## Al2CrInS6 (space group #15), magnesium atom occupying an indium lattice site (Mg(In)), in the growth environment that most promotes this defect
ML-r²SCAN+rVV10 with HSE06 band edges results
remark: further charges may be stable
ΔHf (EF = E_VBM + Eg/2): 0.28 eV